Surrogate-model predictions

formula, symmetry, system, theory, binding energy E_b (positive means attraction) for Fermi energy at the conduction band edge [eV]
monoclinic HfO2, P21/c, P on Hf's site next to W on Hf's site, surrogate DFT-HSE06, -0.39